ML estimates for possibly hypothetical materials (not simulated directly)

[ML-r2SCAN+rVV10] In(001)/1L BiOBr contact: unrelaxed work of separation = 0.3 J/m²
[ML-DFT-r2SCAN] crystalline Ca3Y on a-Al2O3 (remark: a learned potential made the glass): unrelaxed work of separation = 3.4 J/m²
[ML-r2SCAN+rVV10] HfO2-TiO2-GeO2-Y2O3 glass (16.8 mol% TiO2, 14.7 mol% GeO2 and 4.7 mol% Y2O3, balance HfO2) (remark: a learned potential made the glass): density = 7.6 g/cm³
[ML-DFT-r2SCAN] Ti2VPd (P4/nmm): mean linear thermal expansion at 300 K = 9 ppm/K
[ML-DFT-HSE06] Ta2AlGaNa4O10 (Pmc21, orthorhombic): estimated band gap = 4.1 eV
[ML-r2SCAN+rVV10] Al2O3-SrO-HfO2-Nb2O5 glass (31.9 mol% SrO, 29.2 mol% HfO2 and 4.2 mol% Nb2O5, balance Al2O3) (remark: a learned potential made the glass): Young's modulus = 102 GPa
[ML-r2SCAN+rVV10] Bi7Y2LaP10 (C2/m, monoclinic): estimated band gap = 0.1 eV
[ML-r2SCAN+rVV10 with HSE06 band edges] Tl(0001)/HfSiO4(100): electron barrier = 2.1 eV
[ML-DFT-HSE06] SiO2-Ta2O5-TiO2-La2O3 glass (15.8 mol% TiO2, 15.2 mol% Ta2O5 and 6.1 mol% La2O3, balance SiO2) (remark: a learned potential made the glass): estimated gap with tail states = 4.8 eV
[ML-DFT-HSE06] PdSc2N2 (P312, trigonal): estimated band gap = 0.1 eV
[ML-DFT-r2SCAN] Hf2Pd3Ni4Si (P-4m2): estimated band gap = 0.0 eV
[ML-DFT-r2SCAN] Al10SrC6 (I4, tetragonal): formation energy = -0.1 eV/atom
[ML-r2SCAN+rVV10] film of cubic CsPbBr3(100) on rhombohedral Sr3P2O8(0001) (remark: this method failed a lab check): work of separation = 0.6 J/m²
[ML-DFT-r2SCAN] Zn3Ir(111) surface (Pm-3m, cubic): surface energy = 1.1 J/m2
[ML-r2SCAN+rVV10 with HSE06 band edges] orthorhombic Ge2ON2(100)/tetragonal Bi2O2Se(101) interface: valence offset (film less substrate) = -2.1 eV
[ML-DFT-HSE06] Cr4Zr3Hf4As2N (P2/c, monoclinic): estimated band gap = 0.0 eV
[ML-r2SCAN+rVV10] NiAl(110)/MoO2(100) (remark: this method failed a lab check): work of separation = 1.6 J/m²
[ML-DFT-r2SCAN] Ti3B4C2(10-17) surface (R-3m, rhombohedral): work function = 4.3 eV
[ML-r2SCAN+rVV10 with HSE06 band edges] orthorhombic YF3(010)/cubic Ge(100) interface: valence offset (film less substrate) = -6.6 eV
[ML-r2SCAN with HSE06's shift] non-crystalline Ga17Ge13Nb21Ta49 (remark: a learned potential made the glass; this method failed a lab check): estimated Tauc gap = 2.8 eV
[ML-r2SCAN+rVV10 with HSE06 band edges] monoclinic InTaO4(110)/pyrochlore Ca2Ta2O7(100) interface: valence offset (film less substrate) = -2.1 eV
[ML-DFT-r2SCAN] RbAuO4H4 (C2/m, monoclinic): shear modulus = 10 GPa
[ML-r2SCAN+rVV10 with HSE06 band edges] Pbam Bi2Al4O9(001) on Fm-3m BaS(100): valence offset (film less substrate) = -0.8 eV
[ML-DFT-PBEsol] Al5Ag2C3 (R-3m): shear modulus = 59 GPa
[ML-DFT-r2SCAN] WOs3NiFe4Sc2 (Pmc21, orthorhombic): shear modulus = 77 GPa
[ML-r2SCAN+rVV10] MgAgRb2Cl5 (Cmc21, orthorhombic): mean electron effective mass = 0.5 m_e
[ML-DFT-r2SCAN] largely disordered CaTa on a-Al2O3, with 2 interfacial O atoms per nm² (remark: a learned potential made the glass; this method failed a lab check): effective work function = 3.2 eV
[ML-r2SCAN+rVV10] film of orthorhombic Rb2S3(110) on rhombohedral NiTiO3(10-11) (remark: this method failed a lab check): work of separation = 0.6 J/m²
[ML-DFT-r2SCAN] LiCsH2 (I-42d, tetragonal): mean electron effective mass = 0.7 m_e
[ML-HSE06 on a learned potential's paths] Pb4Sn3TiO12 (I4mm), Pb migration by the vacancy mechanism, charge: 2, path: the easiest: migration barrier = 3.0 eV
[ML-r2SCAN+rVV10 with HSE06 band edges] cubic Cs2TeCl6(110)/orthorhombic CsO(011) interface: valence offset (film less substrate) = -2.2 eV
[ML-DFT-HSE06] RuSc3Y3Br10 (P-1, triclinic): estimated band gap = 0.9 eV